formula  symmetry  method  result
ZrTiTe3  Cc  ML-r²SCAN  plasma frequency 1.2 eV
hexagonal Zn6Y2Ge3  P-62m  ML-r²SCAN  plasma frequency 2.0 eV
orthorhombic Al4Pd2Ir  Cmmm  ML-r²SCAN  plasma frequency 5.1 eV
Ca3MoZn2  Pnma  ML-r²SCAN  plasma frequency 2.1 eV
CaLaY2  R-3m  ML-r²SCAN  plasma energy in r2SCAN 2.0 eV
Ti8MoSb2  Immm  ML-r²SCAN  plasma frequency 1.8 eV
monoclinic La4SrSe5  C2/m  ML-r2SCAN+rVV10  plasma frequency 3.8 eV
tetragonal Ni5Fe  I4/mcm  ML-r2SCAN, from the Fermi surface  mean plasma frequency 6.3 eV